Machine-learning estimates, not calculations

- La(001) on Zr-ended CaZrO3(010) (orthorhombic perovskite structure): surrogate r²SCAN+rVV10 (remark: this method failed a lab check: a work of adhesion's change between two substrates) work of separation 1.48 J/m²